Predictions of a model fitted to DFT for possibly hypothetical materials:

tetragonal Mn6RhPt (P4/mmm) by ML-r2SCAN meta-GGA -> ρ × λ (best axis) 15.5 ×10⁻¹⁶ Ω m²
trigonal ordered Ba0.25Sr0.75Si2 (P3m1) by ML-r2SCAN meta-GGA -> ρ × λ (best axis) 47.5 ×10⁻¹⁶ Ω m²
orthorhombic Nd2RuC4 (Ibam) by ML-r2SCAN meta-GGA -> ρ × λ (best axis) 66.0 ×10⁻¹⁶ Ω m²
orthorhombic EuBAs (Cmcm) by ML-r2SCAN meta-GGA -> ρ × λ (best axis) 41.4 ×10⁻¹⁶ Ω m²
Pt2GaSb (P-6m2) by ML-r2SCAN meta-GGA -> ρ × λ (best axis) 8.9 ×10⁻¹⁶ Ω m²
rhombohedral Y2MgSc4Si3 (R3m) by ML-r2SCAN meta-GGA -> ρ × λ (best axis) 28.3 ×10⁻¹⁶ Ω m²
rhombohedral Sc4NiRh2Ag (R-3m) by ML-r2SCAN meta-GGA -> ρ × λ (best axis) 10.5 ×10⁻¹⁶ Ω m²
YPt2Ga2 (P4/nmm) by ML-r2SCAN meta-GGA -> ρ × λ (best axis) 11.3 ×10⁻¹⁶ Ω m²